According to ML-r2SCAN+rVV10, monoclinic LuLaSr2S4 (P2/m) has a λ_dip (reflectance) of 489 nm.